Estimates, from a fitted model

# ML-estimated band gap [electronvolts]; ML-estimated rigidity modulus [GPa]; ML-estimated θ_D [kelvin]; ML-estimated enthalpy of formation from the elements [eV/atom]
Na3VTe3Se, 1.07 5.4 137 -0.77
Rb₀.₆Tl₁.₄Hg₃Te₄ (rubidium thallium mercury telluride), 1.04 10.1 108 -0.31
Ga0.7Sb1.3Se2.73S0.27 (Pnma), 1.32 14.7 186 -0.42
AgAl0.14Ga0.86Te2, 1.42 17.6 181 -0.34
BaO0.03S0.97, 3.71 25.9 238 -2.39
SbTeIn, 0.72 15.1 166 -0.27
Sr₂Ga₂Se₅ (strontium gallium selenide), 2.44 20.6 224 -1.45
Li₀.₈₉Ag₀.₁₁InSe₂ (lithium silver indium selenide), 2.09 16.8 213 -0.91
IrAg(ClO₄)₂, 2.11 11.2 203 -0.20
CoGa₂Se₄ (cobalt gallium selenide), 1.86 23.8 243 -0.65
Cs₃GdCl₆ (cesium gadolinium chloride), 5.78 7.5 148 -2.45
Ba3In0.99Fe0.01S4F, 3.00 25.0 236 -2.27
K7Sr3NbNi6P10, 0.68 20.7 258 -0.70
Nb₁.₇NiPt₀.₃O₆ (niobium nickel platinum oxide), 2.46 73 480 -2.28
CuGa₀.₂In₀.₈Te₂ (copper gallium indium telluride), 1.05 20.5 200 -0.33
cubic Ce₀.₉₅Gd₀.₀₅O₂ (cerium gadolinium oxide) (Fm3̄m), 3.20 82 448 -3.81
tetragonal Tl₂ZnSnTe₄ (thallium zinc tin telluride) (I4̄2m), 0.66 12.2 137 -0.35
monoclinic Ga₁.₉₄Y₀.₀₆S₃ (gallium yttrium sulfide) (Cc), 3.04 24.3 307 -1.07
LiCuI₃ (lithium copper iodide), 2.13 7.4 131 -0.71
CrFe(IrS₃)₂, 0.71 52 323 -0.61
NaYbO0.1Se1.9, 1.90 23.1 217 -1.83
AgSbO₂, 2.56 17.5 208 -0.99
ZnCu₂SnSe₃S, 1.17 25.3 258 -0.51
Lu₂ZnSe₄ (lutetium zinc selenide), 1.86 26.0 219 -1.68
Ca₂Cu₃Cl₂O₄, 1.61 27.8 321 -1.81
AsCu3Se2S2, 0.88 27.8 281 -0.21
Cs2TiAg2S3.4Te0.6, 2.14 13.9 181 -1.09
Ga0.96In0.04Ta4Se8, 0.11 37.0 221 -0.87
Ge₀.₀₇Te₀.₉₃O, 2.44 23.3 234 -0.91
Dy₂H₉Br₂NO₁₅, 4.42 15.6 300 -1.13
trigonal Te₀.₉₇S₀.₀₃ (P3₁21), 0.38 16.2 151 -0.02
CdH8Cl4N2, 4.99 9.1 256 -0.76